ML-r2SCAN+rVV10 predicts that ZrSi2(010) [Cmcm]/PtGe2(110) [Pnnm] (remark: this method failed a lab check) has an interfacial work of separation of 2.36 J/m2.
ML-r2SCAN+rVV10 gives PtSe2(0001) [P-3m1]/PdP2O6(210) [Pmna] (remark: this method failed a lab check) an interfacial work of separation of 0.47 J/m2.
ML-r2SCAN+rVV10 gives NdOBr(001) [P4/nmm]/BaTiO3(100) [P4mm], fit 2 (remark: this method failed a lab check) an interfacial work of separation of 0.45 J/m2.
ML-r2SCAN+rVV10 predicts that CuBS2(103) [I-42d]/BeSe(110) [F-43m] (remark: this method failed a lab check) has an interfacial work of separation of 0.58 J/m2.
ML-r2SCAN+rVV10 gives P6/mmm LaZn5(0001) on P-421m BaTe3(100) (remark: this method failed a lab check) an interfacial work of separation of 1.54 J/m2.
ML-r2SCAN+rVV10 gives NaF(100) [Fm-3m]/SrF2(110) [Fm-3m] (remark: this method failed a lab check) an interfacial work of separation of 0.45 J/m2.
ML-r2SCAN+rVV10 gives TiIr3(110) [Pm-3m]/Ga2O3(0001) [R-3c] (remark: this method failed a lab check) an interfacial work of separation of 2.33 J/m2.
ML-r2SCAN+rVV10 gives ScN(100) [Fm-3m]/AlGaAs2(100) [P-4m2] [zincblende (110)], fit 2 (remark: this method failed a lab check) an interfacial work of separation of 0.75 J/m2.
ML-r2SCAN+rVV10 gives AgGaS2(101) [I-42d]/FeB(210) [Pnma] (remark: this method failed a lab check) an interfacial work of separation of 1.41 J/m2.
ML-r2SCAN+rVV10 predicts that P21 HfZrO4(001) [ferroelectric hafnia (100)] on P-3m1 Nd2O2S(0001) (remark: this method failed a lab check) has an interfacial work of separation of 2.24 J/m2.
ML-r2SCAN+rVV10 predicts that HfRu(100) [Pm-3m]/Mo(100) [Im-3m] (remark: this method failed a lab check) has an interfacial work of separation of 5.81 J/m2.
ML-r2SCAN+rVV10 gives LiBr(110) [Fm-3m]/CaHI(001) [P4/nmm] (remark: this method failed a lab check) an interfacial work of separation of 0.19 J/m2.
ML-r2SCAN+rVV10 gives LaGa2(0001) [P6/mmm]/B6O(0001) [R-3m] (remark: this method failed a lab check) an interfacial work of separation of 3.48 J/m2.
ML-r2SCAN+rVV10 gives MoSe2(0001) [P6_3/mmc]/CaSnO3(010) [Pnma] (remark: this method failed a lab check) an interfacial work of separation of 0.52 J/m2.
ML-r2SCAN+rVV10 predicts that In(001) [I4/mmm]/WN(10-10) [P-6m2] (remark: this method failed a lab check) has an interfacial work of separation of 0.90 J/m2.
ML-r2SCAN+rVV10 predicts that BaNb2O6(001) [C222_1]/SrMoO4(001) [I4_1/a] (remark: this method failed a lab check) has an interfacial work of separation of 1.05 J/m2.
ML-r2SCAN+rVV10 predicts that LaMg2(111) [Fd-3m]/TiSi2(010) [Cmcm] (remark: this method failed a lab check) has an interfacial work of separation of 3.04 J/m2.
ML-r2SCAN+rVV10 predicts that Ti2AlN(0001) [P6_3/mmc]/AlGaN2(100) [Pmc2_1] [wurtzite (11-20)] (remark: this method failed a lab check) has an interfacial work of separation of 3.71 J/m2.
ML-r2SCAN+rVV10 gives MgV2O6(001) [C2/m]/ZrN(100) [Fm-3m] (remark: this method failed a lab check) an interfacial work of separation of 1.93 J/m2.
ML-r2SCAN+rVV10 predicts that Pt2Si3(0001) [P6_3/mmc]/ZrNi3(0001) [P6_3/mmc] (remark: this method failed a lab check) has an interfacial work of separation of 3.72 J/m2.
ML-r2SCAN+rVV10 predicts that Fm-3m LiI(100) on Ibam SiSe2(110), fit 2 (remark: this method failed a lab check) has an interfacial work of separation of 0.16 J/m2.
ML-r2SCAN+rVV10 gives RuAl(100) [Pm-3m]/CaS(100) [Fm-3m] (remark: this method failed a lab check) an interfacial work of separation of 2.08 J/m2.
ML-r2SCAN+rVV10 predicts that In(101) [I4/mmm]/RuSi(100) [P2_13] (remark: this method failed a lab check) has an interfacial work of separation of 2.30 J/m2.
ML-r2SCAN+rVV10 predicts that Bi4Si3O12(110) [I-43d]/BeO(10-10) [P6_3mc] (remark: this method failed a lab check) has an interfacial work of separation of 0.85 J/m2.